# Estimates from a network trained on simulations for possibly hypothetical materials

Calculations on Ca16Si7Ag8TeAu48 [R-3m] with ML-r²SCAN yield a free-carrier plasma frequency of 3.21 eV.

With ML-r2SCAN and HSE06, we obtain for SrMnOSe [P21/m] an ε_s of 9.1.

With ML-r2SCAN+rVV10, we obtain for Ta3Tl6In5TeS17 [C2] (at a temperature of 300 K) a lattice thermal conductivity κ_l in the absence of isotopic disorder of 0.33 W/mK.

With ML-HSE06, we obtain for Sr2MoO5 [P1] an estimated band gap E_g of 3.65 eV.